Machine-learning estimates, not calculations

P-4m2 Ga2AsP(100) [zincblende (110)] on I-42d CuBSe2(101) was studied in estimated r2SCAN+rVV10, where its work of separation equals 1.12 J/m².